Nb3Ga2C in P4132, (110) surface | ML-RPBE | adsorption energy of CO calculated with the RPBE functional: -1.83 eV
ordered LaSb<sub>0.8</sub>P<sub>0.2</sub> in P-3m1, #164, (01-13)-oriented surface | an ML model of the study of adsorption in HSE06+D4 (starting from r2SCAN's structures) | HSE06+D4 adsorption energy of nitrogen: -0.12 eV
Sr3La4Au4 in I-43m, (211) surface | an ML model of the study of adsorption in HSE06+D4 (starting from r2SCAN's structures) | CO adsorption energy (HSE06+D4): -2.73 eV
AlAu<sub>3</sub>C in Pm-3m, #221, (100)-oriented surface | ML-RPBE | E<sub>ads</sub>(N) from RPBE: 0.66 eV